Estimated by a model fitted to DFT

| formula | theory | remark | result |
|---|---|---|---|
| CuAu(101)/VSi2(0001) stack | estimated r²SCAN+rVV10 | this method has passed no lab check, and failed one on pairs that react | separation work 2.91 J/m2 |
| Pm-3m PbTiO3(110) on P31c Si3N4(10-10) | estimated r²SCAN+rVV10 | - | ideal work of separation (W_sep) 3.22 J/m2 |
| R-3m Al4C3(0001)/R3m InSe(0001) interface | estimated r²SCAN+rVV10 | - | ideal work of separation (W_sep) 0.29 J/m2 |
| Fm-3m Rh(100)/R-3m KTbS2(0001) interface | estimated r²SCAN+rVV10 | this method failed a lab check: work of separation | ideal work of separation (W_sep) 0.52 J/m2 |
| Fm-3m KCl(100)/Pn-3m Ag2O(100) interface | estimated r²SCAN+rVV10 | - | ideal work of separation (W_sep) 0.63 J/m2 |
| P-62m Pd2Ge(11-21)/F-43m TaRuSb(110) interface | estimated r²SCAN+rVV10 | this method failed a lab check: work of separation | ideal work of separation (W_sep) 2.69 J/m2 |
| Cu3Au(111)/N-terminated Ta2N(11−21) stack | estimated r²SCAN+rVV10 | this method has passed no lab check, and failed one on pairs that react | separation work 2.05 J/m2 |
| R-3c IrF3(01-12)/P2/c InNbO4(010) interface | estimated r²SCAN+rVV10 | - | ideal work of separation (W_sep) 1.67 J/m2 |
| P63/mcm Zr5Si3(10-10)/Pnma NdScO3(100) interface | estimated r²SCAN+rVV10 | this method failed a lab check: work of separation | ideal work of separation (W_sep) 2.42 J/m2 |
| I4/mmm TiAl3(001) on Fm-3m KH(100) | estimated r²SCAN+rVV10 | this method failed a lab check: work of separation | ideal work of separation (W_sep) 0.95 J/m2 |
| F-43m CdSe(110) on R-3m RbTmO2(10-14) | estimated r²SCAN+rVV10 | - | ideal work of separation (W_sep) 0.52 J/m2 |
| P213 CoSi(100)/R-3m Ti5Al2C3(0001) interface | estimated r²SCAN+rVV10 | - | ideal work of separation (W_sep) 4.52 J/m2 |
| Pm-3m AuZn(111)/Fm-3m LaTe(100) interface | estimated r²SCAN+rVV10 | - | ideal work of separation (W_sep) 1.53 J/m2 |
| Sr(111)/PtSi(210) stack | estimated r²SCAN+rVV10 | this method has passed no lab check, and failed one on pairs that react | separation work 2.27 J/m2 |
| Cmcm LaRh(111)/Fm-3m Co2MnSi(110) interface | estimated r²SCAN+rVV10 | - | ideal work of separation (W_sep) 2.71 J/m2 |
| P6422 TaSi2(10-10)/Fm-3m K2PtCl6(100) interface | estimated r²SCAN+rVV10 | this method failed a lab check: work of separation | ideal work of separation (W_sep) 0.84 J/m2 |
| Pm-3m ThTe(111)/P6/mmm La10Si8O3(10-10) interface | estimated r²SCAN+rVV10 | - | ideal work of separation (W_sep) 1.93 J/m2 |
| Pnma IrSi(011)/Fm-3m Pt(111) interface | estimated r²SCAN+rVV10 | - | ideal work of separation (W_sep) 3.67 J/m2 |
| Pnma NiSi(111)/P-3m1 Ag2F(01-11) interface | estimated r²SCAN+rVV10 | - | ideal work of separation (W_sep) 2.31 J/m2 |
| Pnma InSbS3(001)/Pnma BiCuS2(001) interface | estimated r²SCAN+rVV10 | - | ideal work of separation (W_sep) 0.26 J/m2 |
| Fm-3m SrCl2(111) on F-43m HfPdSn(110) | estimated r²SCAN+rVV10 | - | ideal work of separation (W_sep) 0.78 J/m2 |
| Zr(0001)/Y-terminated YB2(0001) stack | estimated r²SCAN+rVV10 | this method has passed no lab check, and failed one on pairs that react | separation work 2.51 J/m2 |
| P63/mcm Hf5Si3(0001)/P6322 Ni3N(0001) interface | estimated r²SCAN+rVV10 | - | ideal work of separation (W_sep) 4.74 J/m2 |
| Pnnm FeAs2(010)/Pmn21 Cu3AsS4(110) interface | estimated r²SCAN+rVV10 | - | ideal work of separation (W_sep) 0.76 J/m2 |
| Pm-3m NbRh3(100) on Pm-3m LaPb3(100) | estimated r²SCAN+rVV10 | - | ideal work of separation (W_sep) 3.04 J/m2 |
| I4/m Nb5Te4(100)/P-3m1 Ge2As2Te5(0001) interface | estimated r²SCAN+rVV10 | this method failed a lab check: work of separation | ideal work of separation (W_sep) 0.19 J/m2 |
| R-3c Ni3C(01-12)/Fm-3m CaO(100) interface | estimated r²SCAN+rVV10 | this method failed a lab check: work of separation | ideal work of separation (W_sep) 1.47 J/m2 |
| P63/mmc Be(0001)/Pmmn RuB2(110) interface | estimated r²SCAN+rVV10 | - | ideal work of separation (W_sep) 3.63 J/m2 |
| Pm-3m YPt3(100)/Pnnm PtGe2(101) interface | estimated r²SCAN+rVV10 | - | ideal work of separation (W_sep) 3.25 J/m2 |
| Fm-3m HfO2(111)/Cmc21 Ag2GeS3(100) interface | estimated r²SCAN+rVV10 | - | ideal work of separation (W_sep) 0.37 J/m2 |
| RuAl(110)/HfGeO4(001) stack | estimated r²SCAN+rVV10 | this method failed a lab check: a work of adhesion's change between two substrates | separation work 1.55 J/m2 |
| Zn(0001)/diamond-structured C(110) stack | estimated r²SCAN+rVV10 | this method failed its lab check | separation work 2.5 J/m2 |